Estimated by a model fitted to DFT

2H-AlN, complex of Te replacing a N atom and a missing N atom; estimated HSE06 (remark: shallow levels aren't counted); ε(+4/+3) − E_V: 0.4 eV
α-Al₂O₃, vanadium in an interstitial position next to Mn in an interstitial position; surrogate HSE06 (remark: shallow levels aren't counted); transition level ε(−1/−2) measured from the VBM: 7.86 eV
zinc-blende BAs, Sc_B-V_As pair; ML-estimated HSE06 (remark: shallow levels aren't counted); transition level above valence band (0/-1): 1.13 eV
HfSiO4 (I41/amd), substitutional magnesium on the hafnium sublattice beside substitutional lanthanum on the silicon sublattice; ML-estimated HSE06 (remark: shallow levels aren't counted); ε(+1/0) − E_V: 0.89 eV
monoclinic HfO2 (P21/c), single Be interstitial in the first coordination shell of Nb substituting for Hf; estimated HSE06; binding energy (positive if they attract) (Nb_Hf(-1) + Be_i(+2) → Nb_Hf–Be_i(+1)): 1.1 eV
hexagonal La2O3, Cl_O substitutional defect next to one C atom in an interstitial position; estimated HSE06 (remark: shallow levels aren't counted); -2/-3 transition level relative to the CBM (downward): 0.14 eV
Pt, Cr on Pt moving with a neighbouring V_Pt, fcc; ML-estimated r2SCAN; migration barrier: 1.24 eV
C (Fd-3m), one Be atom in place of a host C atom with Ti substituting for C as its nearest neighbour; ML-estimated HSE06; binding energy (positive if they attract) (between neutral defects): 4.03 eV
zinc-blende SiGe, one Cr atom in an interstitial position as a nearest neighbour of a vacancy on the Ge sublattice, an ordered alloy; ML-predicted HSE06; reaction energy gain for v_Ge(-1) + Cr_i(+1) → v_Ge–Cr_i(0): 2.52 eV
diamond cubic Si, substitutional Ga dopant neighboring an interstitial vanadium atom; estimated DFT-HSE06; binding energy (positive if they attract) (Ga_Si(-1) + vanadium_i(+2) → Ga_Si–vanadium_i(+1)): 1.1 eV
4H-SiC (P63mc), one Cl atom in place of a host C atom paired with Al at a site normally held by Si at nearest-neighbour distance; ML-HSE06; association energy for Al_Si(-1) + Cl_C(0) → Al_Si–Cl_C(-1): 0.91 eV
hexagonal GaN, vacancy of Ga next to a vacancy of Ga; estimated HSE06; binding energy evaluated at the valence band's top: 0.63 eV